crystal  space group  functional  electron effective mass [m_0]
lanthanum oxyorthosilicate (La2SiO5)  P21/c, monoclinic  ML-DFT (r2SCAN)  4.6
Na2TiF5  P21/c, monoclinic  ML-DFT (r2SCAN)  36
PdHf2S4  C2/m, monoclinic  ML-HSE06 with spin–orbit coupling  0.57
C16H24CoTa2O14S2  P-1, triclinic  ML-r2SCAN+rVV10  10.3
CsHg3Br8  Cmce, orthorhombic  ML-DFT (r2SCAN)  3.7
C19H14NP  P-1, triclinic  ML-HSE06 with spin-orbit coupling where it matters, over all directions  5.1
Hg6B10O21  P-1, triclinic  ML-DFT (r2SCAN)  0.69
beryllium silicon nitride (BeSiN2)  Pca21, orthorhombic  ML-DFT (r2SCAN)  0.56
BaSrN3Cl3  P-6m2, hexagonal  ML-r2SCAN, without spin-orbit coupling, over all directions  0.99
KAc(SO4)2  P-1, triclinic  ML-HSE06 with spin-orbit coupling where it matters, over all directions  0.51
Sr2ZnWO6  Fm-3m  ML-r2SCAN+U  1.95
Ca2Fe3CoS2O6  Pmn21, orthorhombic  ML-r2SCAN+U  8.6